Estimates, from a fitted model

For each compound: ML-estimated Debye temperature [K]; ML-estimated coefficient of thermal expansion [10⁻⁶/K]
La₃Ni₂B₁.₇Na₀.₃N₂.₉, 330, 11.2
SbCoSn, 310, 12.8
GaSb2, 240, 10.4
CaS₀.₉₇Se₀.₀₃, 430, 13.8
NiAg₁.₂Rb₀.₈O₂, 200, 19.0
Zn10.03Co0.852Fe1.988, 340, 18.9
BaCo₂Sn₂, 240, 13.7
PtSb₀.₇₅Sn₁.₂₅, 240, 10.8
La3Zn2B2N3 (I4/mmm), 350, 11.3
V₂O, 580, 9.2
HfFe, 370, 7.1
Sr₂YPO₆, 510, 9.2
Cs₂Mg₂Pt, 110, 28.9
Ti₂AlC₀.₁₆N₀.₈₄, 720, 8.6
C₇H₆F₆VN, 270, 25.6
Ni8Ga, 430, 13.1
Ce₃Ge₄Pt₃, 240, 12.6
C₀.₉₅N₀.₀₅, 960, 8.0
Ba₀.₂K₀.₈Fe₂As₂, 260, 22.0
SrNi2Sb2, 230, 17.5
CuNbSi, 470, 9.8
Mn₂.₁₅B₁.₇₅Ir₅C₀.₂₅, 300, 9.3
SrCu₂, 220, 19.7
Li2CoZrO4F, 540, 12.8